## triclinic C$_{20}$H$_{18}$CdN$_{2}$O$_{10}$ in P$\bar{1}$
ML-r2SCAN+rVV10 results
hole eff. mass: 12.0 m0

## Ba3CuZn3 in Imm2, neutral Ba vacancy, Ba-rich
ML-r2SCAN results
energy of formation: 1.47 eV